A fitted model's guesses for known or invented materials.

[ML-r²SCAN] AcLi5O4 in P2/m, #10: E_f = -2.34 eV per atom
[ML-r2SCAN with hybrid band edges] a-Sc0.6Zr0.4O1.7/4H-SiC stack (remark: a learned potential made the glass; this method failed a lab check): conduction band offset (CBO, the insulator relative to the semiconductor) = 0.46 eV
[ML-r2SCAN with HSE06 band edges] SnAgAsTe3 in P2_1/m, #11, missing arsenic atom (v_As), growth conditions giving the lowest defect formation energy (remark: further charges may be stable): formation energy with the Fermi level at midgap = -0.08 eV
[ML-r2SCAN with HSE06's shift] amorphous P38N35Co27 oxide (remark: a learned potential made the glass; this method failed a lab check): estimated Tauc gap = 3.93 eV
[ML-r2SCAN+U] Nb2Fe2BaO9 in Fmm2, #42, absolute temperature 300 K: lattice contribution to thermal conductivity in the isotopically pure limit = 3.05 W/m-K
[ML-r²SCAN] AgCuIn2S4 in Pc: electron effective mass = 0.116 m₀
[ML-HSE] C16H28Cl6MnO4 in P-1: estimated energy gap = 4.37 eV
[ML-r2SCAN on a learned potential's paths] ScTiSnC in P63mc, C migration by the vacancy mechanism, path: the easiest: E_mig = 2.97 eV
[ML-HSE06 with spin-orbit coupling where it matters, over all directions] Ba3Hf2O7 in I4/mmm: electron effective mass = 0.61 m₀
[ML-r²SCAN] Al5Fe2Hf4 in P2/m, #10: unscreened plasma frequency = 3.25 eV
[ML-r²SCAN] Mg11Ni4In9 in Cmmm: bulk modulus B0 = 59 GPa
[ML-HSE] C10H16N2O7 in P1, #1: clamped-ion dielectric permittivity ε(∞) = 2.47
[ML-r2SCAN+rVV10] S86Se8Si6 glass (remark: a learned potential made the glass): E-modulus = 10.6 GPa
[ML-r2SCAN+rVV10 with HSE06 band edges] film of Nb (110) on InP (110) (remark: this method failed a lab check): φBn = 0.25 eV
[ML-r2SCAN+U] KLu4Fe2O9 in P2: estimated energy gap = 1.04 eV
[ML-r2SCAN+rVV10 with HSE06 band edges] F-43m SiC(110) on Fm-3m NaCl(100): VBM of the film relative to the substrate = 2.73 eV
[ML-r²SCAN] PdSeS3 in Pnma, (100) surface: VBM depth below vacuum = 5.34 eV
[ML-r²SCAN] Tb6Zn2Ge9Ru in P-62c, #190: G-modulus = 52 GPa
[ML-HSE06 with spin–orbit coupling] Al0.8125Ga0.1875As/In0.0625Ga0.9375As0.8125P0.1875 on GaAs(110) (remark: this method failed a lab check): VBM of the first layer relative to the second layer = -0.41 eV
[ML-r²SCAN] IrCo gate on a-HfSiO4 (remark: a learned potential made the glass; this method failed a lab check): effective work function = 4.93 eV
[ML-r2SCAN+U and HSE06] MnSrSO6 in P-4m2, #115: clamped-ion dielectric permittivity ε(∞) = 3.55
[ML-r²SCAN] CuZn4S4Cl in P213: E_f = -0.86 eV per atom
[ML-r2SCAN+rVV10] C17H19ClP2S in Pc, #7: E_f = -0.07 eV per atom
[ML-r2SCAN+rVV10] Rb2W(O2)4 in P21/c: electron effective mass = 21.6 m₀